Estimated by a model fitted to DFT

At the ML-predicted r2SCAN+rVV10 level, hexagonal Ba4Ta2O9(10-10) covered by bcc W(100) (remark: this method failed a lab check: work of separation) shows an interface separation energy of 0.89 J m-2.
At the ML-predicted r2SCAN+rVV10 level, AuCu3-type TmIn3(111) covered by cubic NbC(100) shows an interface separation energy of 1.64 J m-2.
According to ML-predicted r2SCAN+rVV10, rhombohedral As(0001) covered by monoclinic TiO(20-1) has an interface separation energy of 1.41 J m-2.
According to ML-predicted r2SCAN+rVV10, Fd-3m NdMg2(111) on P63/mmc Co(0001) has an interface separation energy of 2.98 J m-2.
According to ML-predicted r2SCAN+rVV10, tetragonal LuPO4(100) covered by β′-NbRu(101) (remark: this method failed a lab check: work of separation) has an interface separation energy of 1.16 J m-2.
At the ML-predicted r2SCAN+rVV10 level, P63/mmc Be(10-10) on Fm-3m Mg2Sn(110) (remark: this method failed a lab check: work of separation) shows an interface separation energy of 1.63 J m-2.
According to ML-predicted r2SCAN+rVV10, Pm-3m YPt3(110) on Fm-3m AgCl(110) (remark: this method failed a lab check: work of separation) has an interface separation energy of 2.4 J m-2.
According to ML-predicted r2SCAN+rVV10, skutterudite IrAs3(100) covered by cubic BaSnO3(100) has an interface separation energy of 1.54 J m-2.
At the ML-predicted r2SCAN+rVV10 level, P6/mmm BaAg5(11-21) on R-3 ZnSnF6(11-20) (remark: this method failed a lab check: work of separation) shows an interface separation energy of 1 J m-2.
At the ML-predicted r2SCAN+rVV10 level, cubic Rb2O(111) covered by trigonal SrZn2P2(0001) shows an interface separation energy of 0.4 J m-2.
At the ML-predicted r2SCAN+rVV10 level, tetragonal CuGaS2(101) covered by orthorhombic Ru2Si(001) (remark: this method failed a lab check: work of separation) shows an interface separation energy of 1.85 J m-2.
At the ML-predicted r2SCAN+rVV10 level, Fm-3m Na2O(110) on Pm-3m LaAlO3(110) shows an interface separation energy of 1.58 J m-2.
At the ML-predicted r2SCAN+rVV10 level, tetragonal AgLaOS(102) covered by hexagonal WN(10-10) (remark: this method failed a lab check: work of separation) shows an interface separation energy of 1.12 J m-2.
According to ML-predicted r2SCAN+rVV10, cubic MgAu(100) covered by monoclinic TaSb2(001) has an interface separation energy of 2.24 J m-2.
At the ML-predicted r2SCAN+rVV10 level, hexagonal CuS(0001) covered by rhombohedral PdCoO2(0001) shows an interface separation energy of 2.91 J m-2.
At the ML-predicted r2SCAN+rVV10 level, CsCl-type TlCl(100) covered by bcc Cr(100) (remark: this method failed a lab check: work of separation) shows an interface separation energy of 0.44 J m-2.